Wherever a method is named below, the value is a machine-learned estimate of what it would give, not a calculation or measurement. Some random noise has been added.

With ML-HSE06, the binding energy (> 0 is attractive) for neutral pair from neutral constituents for C on Si's site next to interstitial Fe in zinc-blende SiGe (F-43m, an ordered alloy) is 0.86 eV.
The short answer is that the ML-r²SCAN+rVV10 work of separation after relaxation for an overlayer of Ru (0001) on LiF (001) with 9.2 atoms/nm² of B at the buried interface (remark: this method failed a lab check: a work of adhesion's change between two substrates) is about 0.55 J m⁻².
What does ML-r²SCAN+rVV10 give for the interfacial work of separation (both surfaces relaxed, impurity retained by the one that binds it more strongly) of the Na (110)-on-OsB2 (110) interface carrying N at 1.11 monolayer coverage (remark: this method has passed no lab check, and failed one on pairs that react)? 2.6 J m⁻².
Applied to an extra Ru atom on the monolayer next to substitutional Sb on the Mo site in 1L-MoTe2, ML-HSE06 gives the binding energy (separated minus paired, all defects neutral) as 2.0 eV.
The ML-r²SCAN value of the best-site segregation energy (interface minus semiconductor interior) for Gd on Si (001) with the Ag interstitial at the interface (remark: an idealized interface) is -2.1 eV.
